Machine-learning estimates, not calculations

## monoclinic ZrO2 [P21/c], C occupying one O site with a single N interstitial as its nearest neighbour
ML-estimated HSE06 results
fixed-charge binding energy for C_O(+6) + N_i(+1) → C_O–N_i(+7): -0.15 eV

## wurtzite GaN, Na_Ga substitutional defect with substitutional Mg on the Ga site as its nearest neighbour
ML-estimated HSE06 results
binding energy (positive if they attract) (between neutral defects): 0.82 eV

## InGaAs2 [P-4m2], Co on interstitial sites in charge state +2, ordered zinc-blende
surrogate HSE06 results
rate-limiting migration barrier: 0.56 eV

## diamond (C), 1NN complex of Cd on the C sublattice with the C vacancy
ML-predicted HSE06 results
remark: shallow levels aren't counted
thermodynamic 0/-1 level above the valence band: 1.95 eV